Surrogate-model predictions

ceria (cerium dioxide), defect pair of F in an interstitial position and Ta incorporated on the Ce sublattice by ML-predicted hybrid DFT (HSE06) → binding energy E_b for (Ta_Ce–F_i) (q = 0) from Ta_Ce (q = +1) + F_i (q = -1) (energy cost of separating the pair) 0.58 eV
4H-silicon carbide, defect pair of Pt incorporated on the Si sublattice and P incorporated on the Si sublattice by ML-predicted hybrid DFT (HSE06) (remark: shallow levels aren't counted) → E_CBM - E(0/−) 1.01 eV